According to ML-r2SCAN+rVV10 with HSE06 band edges, Fm-3m BaS(100) on Pnnm InS(010), fit 2 has a VBO (film − the substrate) of -0.18 eV. At the ML-r²SCAN level, LiCs$_{2}$AsO$_{3}$ [P2$_{1}$/m, #11] (temperature: 300) shows an isotropic average of the lattice thermal conductivity tensor at 300 K without isotopic disorder (phonon Boltzmann equation, r2SCAN meta-GGA) of 0.86 W m-1 K-1. According to ML-r²SCAN, Ba2Ge5Mg5 [Pmmm] has an E$_{form}$ of -0.41 eV/atom. According to ML-HSE06, yttrium neodymium copper oxide (YNdCu$_{2}$O$_{5}$) [P4/mmm, #123] (remark: 4f levels left out) has a predicted electronic band gap of 2.47 eV. According to ML-r2SCAN+rVV10, Bi$_{5}$Te$_{5}$Pd$_{2}$Pt$_{3}$(01-18) [R3m, #160] has a surface formation energy of 0.66 J m⁻². According to ML-r2SCAN+rVV10, Ta$_{2}$Si (101) [I4/mcm] on CuBS$_{2}$ (101) [I-42d] (remark: this method failed a lab check) has a separation work of 2.55 J m⁻². According to ML-r2SCAN with HSE06 band edges, the O$_{\mathrm{i}}$ defect in Al$_{2}$Si$_{2}$O$_{7}$ [Fdd2, #43] (remark: further charges may be stable) has a trap level E$_{t}$ − E$_{v}$ (+/0) of 1.44 eV. At the ML-r²SCAN level, the (100) surface of Ca2Ge [C2/m] shows a surface formation energy of 0.58 J m⁻². At the ML-r2SCAN+U level, SnNiCl$_{4}$F$_{2}$ [Cm, #8] shows a predicted electronic band gap of 3.06 eV. At the ML-DD-RSH-CAM level, interstitial Zr in ZrOSe [P4/nmm] (remark: further charges may be stable) shows a trap level E$_{t}$ − E$_{v}$ (0/-) of 1.67 eV. At the ML-r2SCAN with HSE06's shift level, amorphous Si85P12Al3 oxide (remark: a learned potential made the glass; this method failed a lab check) shows a predicted Tauc bandgap E$_{g}$ of 7.85 eV. According to ML-r²SCAN, the (001) surface of Ru3AuAl4 [Pmmm] has a surface formation energy of 1.98 J m⁻². According to ML-r²SCAN, the (151) surface of Hf9Ta6Nb5C20 [Cmmm] has a surface formation energy of 1.72 J m⁻². According to ML-r2SCAN+rVV10, PbF$_{2}$ (111) [Fm-3m] on KNdTe$_{2}$ (0001) [R-3m] (remark: this method failed a lab check) has a separation work of 0.36 J m⁻². At the ML-r²SCAN level, melt-quenched amorphous InCaO$_{x}$N$_{y}$ (In:Ca = 88:12, O:N = 82:18) (remark: a learned potential made the glass) shows a static relative permittivity of 16.8. At the ML-r2SCAN+rVV10 with HSE06 band edges level, Pm-3m ZrIr3(110) on Pnma LaYO3(100) (remark: this method failed a lab check) shows an electron barrier height of 2.98 eV. At the ML-r²SCAN level, Y5As2S4 [C2/m] shows a bulk resistivity at room temperature of 29.6 uOhm cm. At the ML-r2SCAN+rVV10 level, Cs5SnBi2P [P21/c] (temperature: 300) shows an isotropic average of the lattice thermal conductivity tensor at 300 K without isotopic disorder (phonon Boltzmann equation, r2SCAN meta-GGA) of 0.252 W m-1 K-1. At the ML-r²SCAN level, hafnium zirconium tin carbide (Hf$_{3}$ZrSn$_{2}$C$_{2}$) [P3m1, #156] shows an E$_{form}$ of -0.84 eV/atom. According to ML-r²SCAN, the (100) surface plane of rubidium terbium fluoride (RbTbF$_{4}$) [P4/mmm, #123] (from the bulk band edges) (remark: 4f levels left out) has a valence band maximum below the vacuum level of 7.40 eV. According to ML-r2SCAN+rVV10, the (110) surface plane of scandium titanium nitride (ScTi$_{5}$N$_{4}$) [Pmmm, #47] has a work function of 3.34 eV. At the ML-r2SCANh level, Ag$_{40}$GeSi$_{7}$O$_{32}$ [Cm, #8] shows a predicted electronic band gap of 1.39 eV. According to ML-r2SCAN+rVV10, silver zinc indium telluride (AgZnInTe$_{3}$) [Cm, #8] (at 300 K) has a phonon thermal conductivity of the isotopically pure crystal of 2.39 W m-1 K-1. At the ML-r²SCAN level, the neutral V$_{\mathrm{Si}}$ defect in aluminum silicide (Al$_{5}$Si$_{4}$) [P4$_{1}$2$_{1}$2, #92] (Si-rich) shows a defect formation energy of 1.04 eV. According to ML-r²SCAN, BeSi$_{2}$GeN$_{4}$ [I-42m, #121] has an E$_{form}$ of -0.86 eV/atom. According to ML-r2SCAN+rVV10, melt-quenched amorphous Ga$_{0.34}$As$_{0.13}$Te$_{0.53}$ (remark: a learned potential made the glass) has a density (d) of 5.31 g/cm³. At the ML-r²SCAN level, melt-quenched amorphous Ga$_{0.53}$La$_{0.47}$O$_{1.5}$ (remark: a learned potential made the glass) shows a formation energy of -2.90 eV/atom. According to ML-r2SCAN+rVV10, CdNiP2S6 [Cc] has a modulus of elasticity in shear of 20.1 GPa. According to ML-r2SCAN with hybrid band edges, the interface between a-B$_{0.6}$Hf$_{0.4}$O$_{1.7}$ and single-layer MoS$_{2}$ (remark: a learned potential made the glass; this method failed a lab check) has an electron tunneling barrier of 2.66 eV. At the ML-r²SCAN level, cobalt calcium antimonide (Co$_{3}$Ca$_{2}$Sb$_{8}$) [Cmmm, #65] shows a Drude plasma frequency of 3.09 eV. According to ML-r2SCAN+rVV10, strontium protactinium bromide (SrPaBr$_{6}$) [C2/c, #15] has an effective mass of electrons of 16.9 mₑ. At the ML-r²SCAN level, beta-Zr$_{2}$N$_{2}$S (at 300 K) shows a phonon thermal conductivity of the isotopically pure crystal of 20.8 W m-1 K-1.